| formula | symmetry | case | theory | remark | result |
|---|---|---|---|---|---|
| Rh | Fm-3m | dilute Sn solute | ML-r²SCAN | - | solution energy referenced to the solute's elemental chemical potential -0.70 eV |
| C14H20N2NaO2P | Cc | N and O on each other's sites, charge: 0 | ML-r2SCAN+rVV10 | - | E_f (close antisite pair) 1.09 eV |
| Ni₅Ti₇Zr | Imm2, No. 44 | - | ML-r²SCAN | - | formation energy -0.29 eV atom⁻¹ |
| junction between InP₀.₉₃₇₅As₀.₀₆₂₅ and Al₀.₄₃₇₅In₀.₅₆₂₅As, coherently strained to (001)-oriented In₀.₂₅Ga₀.₇₅As | - | - | ML-HSE06+SOC | this method failed a lab check | conduction-band edge of In₀.₅₆₂₅Al₀.₄₃₇₅As above that of InAs₀.₀₆₂₅P₀.₉₃₇₅ 0.21 eV |
| Cs₂Cu₃S₄Se | P3m1, No. 156 | Se_Cu center | ML-HSE06 | further charges may be stable | donor level (+/0) above E_v 0.52 eV |
| Au₆BaGe₃ | R3, No. 146 | - | ML-LDA | - | formation energy -0.24 eV atom⁻¹ |
| a-Ta₁₅Ge₃₀Se₄₂S₁₃ | - | - | ML-HSE06 | a learned potential made the glass | predicted E_gap (excl. tail states) 2.06 eV |
| Hf₅Ga₃/AlGaN₂ (10-10) | - | - | ML-r²SCAN | - | interfacial energy 0.10 J m-2 |